Estimated by a model fitted to DFT

a Sn(100)/Ti4O5(101) junction was studied in ML-r2SCAN+rVV10, where its work of separation equals 2.28 J/m².